Estimated by a model fitted to DFT

film of Cu$_{15}$Si$_{4}$ (110) on ScAlN$_{2}$ (010) [wurtzite (10-10)]; ML-r2SCAN+rVV10 (remark: this method failed a lab check: work of separation); work of separation per unit area: 2.66 J/m2
film of Ti$_{3}$InN (100) on Cu$_{2}$ZnSiTe$_{4}$ (001); ML-r2SCAN+rVV10 (remark: this method failed a lab check: work of separation); work of separation per unit area: 2.47 J/m2
film of AlSb (100) on LiAlSi (100); ML-r2SCAN+rVV10; work of separation per unit area: 2.17 J/m2
film of Li (100) on Nb$_{3}$B$_{2}$ (111); ML-r2SCAN+rVV10; work of separation per unit area: 2.32 J/m2